ML-r2SCAN+rVV10 with HSE06 band edges gives a N atom occupying a Se lattice site in Ba3Se2S [P-3m1] (remark: further charges may be stable) an ε(0/-1) − E_v of 1.90 eV.

ML-r2SCAN with HSE06 band edges predicts that Cr on Mg's site in Mg2C [Fm-3m] (remark: further charges may be stable) has an ε(0/-1) − E_v of 1.23 eV.

ML-r2SCAN with HSE06 band edges gives interstitial F in CsPF6 [R-3] (remark: further charges may be stable) an ε(0/-1) − E_v of 3.84 eV.

ML-r2SCAN+rVV10 with HSE06 band edges gives a Se atom occupying an As lattice site in SrAs2 [P21/c] (remark: further charges may be stable) an ε(0/-1) − E_v of 0.60 eV.

ML-hybrid DFT (HSE06) gives a Pt atom occupying a Zn lattice site in Zn3Te2Se [Cc] (remark: further charges may be stable) an ε(0/-1) − E_v of 1.11 eV.

ML-r2SCAN with HSE06 band edges predicts that Ta on Mo's site in Mo2S4(P2S7) [Pnma] (remark: further charges may be stable) has an ε(0/-1) − E_v of 1.00 eV.

ML-hybrid DFT (HSE06) predicts that an As vacancy in Cd2Si2AsP3 [C2] (remark: further charges may be stable) has an ε(0/-1) − E_v of 0.84 eV.

ML-r2SCAN with HSE06 band edges predicts that La on Ba's site in Ba4InTaO8 [Cmmm] (remark: further charges may be stable) has an ε(0/-1) − E_v of 4.57 eV.

ML-hybrid DFT (HSE06) predicts that a Mo-on-Ca antisite in MoCaO4 [C2/m] (remark: further charges may be stable) has an ε(0/-1) − E_v of 5.16 eV.

ML-r2SCAN with HSE06 band edges gives a Cr atom occupying a Ge lattice site in Be2Ge2As3P [P2] (remark: further charges may be stable) an ε(0/-1) − E_v of 0.69 eV.

ML-hybrid DFT (HSE06) gives a Li atom occupying a Ca lattice site in Ca2GeO4 [Pnma] (remark: further charges may be stable) an ε(0/-1) − E_v of 1.09 eV.

ML-r2SCAN with HSE06 band edges gives Ga on Ge's site in GeO2 [P3121] (remark: further charges may be stable) an ε(0/-1) − E_v of 2.15 eV.